Machine-learning estimates, not calculations

ML-r2SCAN+rVV10 gives Cu (110) with a Zr5Te4 (100) overlayer a W_sep of 1.15 J m⁻².

ML-r2SCAN+rVV10 gives ZnAl2O4 (100) with a Si (110) overlayer a W_sep of 2.86 J m⁻².

ML-r2SCAN+rVV10 predicts that TlCl (110) with a Hf (0001) overlayer (remark: this method failed a lab check: work of separation) has a W_sep of 1.49 J m⁻².

ML-r2SCAN+rVV10 gives BaSrTi2O6 (110) [perovskite (100)] with a CoAl (100) overlayer (remark: this method failed a lab check: work of separation) a W_sep of 4.31 J m⁻².